melt-quenched amorphous Y–Hf–O–N (27.7 at.% Y, 14.3 at.% Hf, 34.3 at.% O and 23.8 at.% N) by ML-r2SCAN+rVV10 (remark: a learned potential made the glass) => Young's modulus 119 GPa
Li5Zr12Au18 (P-62m) by ML-PBEsol => shear modulus 41.3 GPa
tetragonal Ga$_{2}$AsP (100) [zincblende (110)]/orthorhombic BiInO$_{3}$ (100) by ML-r2SCAN+rVV10 (remark: this method failed a lab check) => work of separation 1.46 J/m²
InAs0.375P0.625/In0.5Al0.1875Ga0.3125P on GaAs(001) by ML-HSE06+SOC (remark: this method failed a lab check) => hole barrier from the first layer into the second 0.56 eV
amorphous Si66B24Y10 oxynitride with 17% N by ML-r²SCAN (remark: a learned potential made the glass) => static dielectric constant 5.57
amorphous Zr32Ti24Al23Hf21 oxide by ML-r²SCAN (remark: a learned potential made the glass) => static dielectric constant 19.9
Cs2In3BO4N2 (R-3m) by ML-r2SCAN0 => estimated band gap 3.74 eV
RbErP2O7 (P21/c), (112) surface by ML-r²SCAN (remark: 4f levels left out) => ionization energy 6.40 eV
melt-quenched amorphous GeAsSe (atomic ratio Ge:As:Se = 59:21:20) by ML-r2SCAN+rVV10 (remark: a learned potential made the glass) => density 5.01 g/cm³
Ba$_{2}$Rh$_{2}$Sn$_{3}$ (C2/m) by ML-r²SCAN => plasma frequency 3.29 eV
BaHf$_{2}$NiAs$_{2}$N$_{2}$ (P$\bar{1}$), neutral N vacancy, N-rich growth conditions by ML-r²SCAN => formation energy 3.55 eV
Mg$_{4}$NiO$_{5}$ (R$\bar{3}$m), at 300 kelvin by ML-r2SCAN+U => isotopically pure lattice thermal conductivity 24.7 W/(m K)
La$_{4}$AgSe$_{2}$S (Imma) by ML-HSE06 => estimated band gap 0.00 eV
Ca$_{6}$As$_{2}$PN (P2$_{1}$/c) by ML-r2SCAN+rVV10 => hole mass 1.17 m_e
palladseite (Pd$_{17}$Se$_{15}$), neutral Se vacancy, Se-rich growth conditions by ML-r²SCAN => formation energy 2.19 eV
Sc$_{3}$Au$_{2}$Sn (Cmmm) by ML-r²SCAN => shear modulus 33.1 GPa
Li3GdS3 (P-31m), at 300 K by ML-r²SCAN => isotopically pure lattice thermal conductivity 4.0 W/(m K)
Pd (111) deposited on NaCl (110) by ML-r2SCAN+rVV10 with HSE06 band edges => electron barrier 3.08 eV
amorphous H49B17N29Co5 at 2.213 g/cm³ by ML-r2SCAN+rVV10 (remark: a learned potential made the glass) => formation energy -0.43 eV/atom
Ba3SrCd4Fe8O20 (Cmce), (131) surface, from the bulk band edges by ML-HSE06 => ionization energy 6.09 eV
diamond (111) contacted by IrGa by ML-r2SCAN with HSE06 band edges (remark: this method failed a lab check) => electron barrier 4.43 eV
WFe (P6$_{3}$/mmc), (0001)-oriented surface by ML-r²SCAN => surface energy 2.91 J/m²
Rb$_{2}$AlZr$_{2}$BO$_{8}$ (Pna2$_{1}$), (1 1 0)-oriented surface by ML-r²SCAN => ionization energy 4.87 eV
Th2Ru3Ir3B4 (P2/m), (101) surface by an ML model of the study of adsorption in HSE06+D4 (starting from r2SCAN's structures) => adsorption energy of H by HSE06+D4 -1.05 eV
Rb4HfTe4 (I-42m) by ML-r2SCAN+rVV10 => hole mass 2.76 m_e
amorphous Al63Ti37 oxide by ML-r2SCAN+rVV10 (remark: a learned potential made the glass) => formation energy -3.26 eV/atom
NiAl (110) deposited on MgO (001) by ML-r2SCAN+rVV10 (remark: this method failed a lab check) => work of separation 0.69 J/m²
Y$_{2}$VO$_{5}$ (C2/c) by ML-r2SCAN+U and HSE06 => static dielectric constant 14.2
MnNi$_{14}$Ge (P6$_{3}$) by ML-r²SCAN => plasma frequency 4.16 eV
SrGe2P2 (P42mc) by ML-r²SCAN => electronic permittivity 10.5
Cs$_{2}$LiVO$_{4}$ (P2$_{1}$/m) by ML-r²SCAN => electronic permittivity 2.94
Zr2CdAl (P4/mmm) by ML-r²SCAN => estimated band gap 0.00 eV